Estimates, from a fitted model

For each compound: ML-estimated refractive index; ML-estimated Debye temperature θ_D [kelvins]; ML-estimated melting point [K]; ML-estimated bulk modulus [GPa]
NiBiSe2F6: 1.85, 222, 760, 35
Se0.95Ru0.05O2: 1.97, 243, 640, 28
SrSbF7: 1.38, 276, 870, 36
Mn2P2H8S3O12: 1.63, 385, 690, 41
KCsSi2H4O7: 1.53, 326, 880, 32
K2Cd2Mo3O12 (space group P213, #198): 1.79, 269, 1100, 33
SrLa2O4: 2.02, 364, 2300, 90
Cd0.6Mn0.4Te: 2.78, 157, 1200, 37